# ML estimates for known or invented materials (not first-principles results)

Bi4Ba3O9 (P-1), magnesium at the bismuth position (MgBi) / ML-HSE06 hybrid DFT (remark: further charges may be stable) / trap level E_t − E_v (+/0) 0.74 eV
Fe3USi2 (10-11) surface (P6/mmm) / ML-r2SCAN meta-GGA / work function φ 4.15 eV
TiZr2N (P-1) / ML-r2SCAN meta-GGA / shear modulus 72 GPa
Pm-3m Ti3AlN(100) on I-42d CuAlTe2(110) / ML-r2SCAN+rVV10 (remark: this method failed a lab check) / ideal work of separation 1.58 J m-2
Ga2SiB glass / ML-r2SCAN meta-GGA (remark: a learned potential made the glass) / ρ 4.94 g cm⁻³
MAX-phase Ti2AlN(0001) contact to cubic ZnS(110) / ML-r2SCAN+rVV10 with HSE06 band edges (remark: this method failed a lab check) / barrier height Φ_Bn 0.68 eV
VNaO2F2 (P21), magnesium at the sodium position (Mg_Na) / ML-r2SCAN with HSE06 band edges (remark: further charges may be stable) / trap level E_t − E_v (+/0) 2.72 eV
Y4ErSi2H5 (Cmcm) / ML-r2SCAN meta-GGA / ΔH_f -0.75 eV atom⁻¹
AgCrP2Br6 bilayer / ML-r2SCAN+rVV10 (remark: this method failed a lab check) / W_sep 0.209 J m-2
Nd3WO7 (Amm2) / ML-r2SCAN meta-GGA / ΔH_f -3.28 eV atom⁻¹
Ti(0001)/Sr-terminated SrHfO3(010) (orthorhombic perovskite type) interface / ML-r2SCAN+rVV10 with HSE06 band edges / barrier height Φ_Bn 1.14 eV
amorphous Zr58Bi23N19 oxide / ML-r2SCAN+rVV10 (remark: a learned potential made the glass) / E_form -2.85 eV atom⁻¹
K(110)/Ti-terminated Ti3SiC2(0001) (312 MAX type) interface / ML-r2SCAN+rVV10 (remark: this method failed a lab check) / ideal work of separation 1.11 J m-2
C15H16N2 (P-1) / ML-r2SCAN+rVV10 / conduction-band effective mass 5.3 m0
Al3Lu on a-HfSiO4 / ML-r2SCAN meta-GGA (remark: a learned potential made the glass; this method failed a lab check) / effective workfunction Φ_eff 3.80 eV
Cu(111)/TaC(001) (rock salt type) interface / ML-r2SCAN+rVV10 (remark: this method failed a lab check) / ideal work of separation 2.48 J m-2